a-Ge–Mg–O–N (29.4 at.% Ge, 6.9 at.% Mg, 59.9 at.% O and 3.8 at.% N) was studied in ML-r2SCAN meta-GGA (remark: a learned potential made the glass), where its estimated E_g including tail states equals 3.10 eV.
amorphous As14Sb29Si13Te44 was studied in ML-r2SCAN+D3 (remark: a learned potential made the glass), where its estimated E_g (without band tails) equals 1.07 eV.
Within ML-r2SCAN meta-GGA, amorphous As96La4 oxide (remark: a learned potential made the glass) is found to have an estimated E_g including tail states of 3.19 eV.
amorphous Al67As33 oxide was studied in ML-r2SCAN meta-GGA (remark: a learned potential made the glass), where its estimated E_g including tail states equals 3.71 eV.
amorphous Sb53Y39La8 oxynitride with 17% N was studied in ML-r2SCAN meta-GGA (remark: a learned potential made the glass), where its estimated E_g including tail states equals 2.58 eV.
amorphous Ta97Y3 oxynitride with 40% N was studied in ML-r2SCAN meta-GGA (remark: a learned potential made the glass), where its estimated E_g including tail states equals 2.44 eV.
Within ML-HSE06 hybrid DFT, amorphous Ta66S18Y16 oxide (remark: a learned potential made the glass) is found to have an estimated E_g including tail states of 4.66 eV.
Within ML-HSE06 hybrid DFT, a-TaGeTeS (atomic ratio Ta:Ge:Te:S = 14:22:18:46) (remark: a learned potential made the glass) is found to have an estimated E_g (without band tails) of 1.97 eV.
Within ML-r2SCAN+D3, amorphous Sb17Ga9Se28Te46 (remark: a learned potential made the glass) is found to have an estimated E_g (without band tails) of 1.01 eV.
amorphous Si44Ca39Ti17 oxide was studied in ML-HSE06 hybrid DFT (remark: a learned potential made the glass), where its estimated E_g including tail states equals 4.68 eV.
amorphous Si88Mg12 oxynitride with 14% N was studied in ML-r2SCAN meta-GGA (remark: a learned potential made the glass), where its estimated E_g including tail states equals 3.97 eV.
amorphous Ge13Sb23Se64 was studied in ML-r2SCAN+D3 (remark: a learned potential made the glass), where its estimated E_g (without band tails) equals 1.66 eV.
Within ML-HSE06 hybrid DFT, a-GeAsSbSe (atomic ratio Ge:As:Sb:Se = 6:25:25:44) (remark: a learned potential made the glass) is found to have an estimated E_g (without band tails) of 1.77 eV.
Within ML-r2SCAN meta-GGA, amorphous Al50Si46Ta4 oxide (remark: a learned potential made the glass) is found to have an estimated E_g including tail states of 4.35 eV.
a-Si–Al–La–O (26.1 at.% Si, 4.5 at.% Al, 4.2 at.% La and 65.2 at.% O) was studied in ML-HSE06 hybrid DFT (remark: a learned potential made the glass), where its estimated E_g including tail states equals 5.79 eV.
Within ML-HSE06 hybrid DFT, a-Sr–Si–O–N (22.3 at.% Sr, 20.6 at.% Si, 43.9 at.% O and 13.1 at.% N) (remark: a learned potential made the glass) is found to have an estimated E_g including tail states of 3.90 eV.